Predictions of a model fitted to DFT.

amorphous SiO2/HfO2 with an oxide layer of 75% B and 25% Nb; ML-r2SCAN (remark: a learned potential made the glass; this method failed a lab check; the HfO2 is largely crystalline); Vth change -0.137 V
monoclinic Mg3Al6Cd2Mo3O23 in C2/m; ML-r2SCAN; static ε_r 11.5
monoclinic RhNi2Mn4 in C2/m; ML-r2SCAN; ΔH_f -0.25 eV/atom
orthorhombic MnPtOI4 in Pbcm; ML-r2SCAN (remark: without LO-TO splitting); maximum zone-center phonon frequency (no LO-TO splitting) 536 cm^-1
monoclinic ZnZrNb2O8 in P2, copper incorporated on the zinc sublattice (CuZn), growth conditions giving the lowest defect formation energy; ML-r2SCAN with HSE06 band edges (remark: further charges may be stable); defect formation energy at mid-gap 0.06 eV
tetragonal ErIr2Pt in P4/mmm, (2 1 1) surface; ML-r2SCAN; WF 4.09 eV
monoclinic CuSr11Ni12O24 in C2/m; ML-r2SCAN+U; predicted electronic band gap 1.00 eV
tetragonal Al2SiGeO7 in P43212; ML-r2SCAN+rVV10; B_0 226 GPa
Sr2CaN2 in C2/m; ML-r2SCAN; shear modulus G 23.1 GPa
trigonal NaRhTe2 in P-3m1; ML-r2SCAN+rVV10; electron band mass 0.35 m₀
triclinic CuPdCl4 in P-1, v_Pd migration, ion charge: 1, path: the easiest; ML-r2SCAN+rVV10 on a learned potential's paths; migration energy 1.16 eV
Mg2Hf3Fe2 in C2/m; ML-r2SCAN; shear modulus G 40.6 GPa